Estimated by a model fitted to DFT

I4/m Zr5Te4(110) on Fm-3m Co2FeAl(100); ML-r²SCAN+rVV10; work of separation 2.14 J/m²
fcc Au(100)/hexagonal Be(10-10) interface; ML-r²SCAN+rVV10; work of separation 3.02 J/m²
hexagonal Mo2GaC(10-10)/tetragonal Sn(101) interface; ML-r²SCAN+rVV10; work of separation 1.57 J/m²
hexagonal LaGa2(10-11)/monoclinic Cu2GeS3(010) interface; ML-r²SCAN+rVV10 (remark: this method failed a lab check: work of separation); work of separation 1.53 J/m²
triclinic In4Sn3O12(001)/cubic AgBr(100) interface; ML-r²SCAN+rVV10; work of separation 0.73 J/m²
FeB-type ZrGe(001)/trigonal Co2AlSi2(0001) interface; ML-r²SCAN+rVV10; work of separation 3.08 J/m²
tetragonal W2B(211)/tetragonal AgLaOS(001) interface; ML-r²SCAN+rVV10 (remark: this method failed a lab check: work of separation); work of separation 2.29 J/m²
Cmce Ga(111) on Fd-3m ScNi2(110); ML-r²SCAN+rVV10; work of separation 3.58 J/m²